1. ZrPd2P2 [Pnma]: ML-r2SCAN 33 component of the elastic stiffness tensor in Voigt notation 227 GPa
2. Ba4As2Te [Fd-3m]: ML-r2SCAN+rVV10 longitudinal speed of sound 2.81 km/s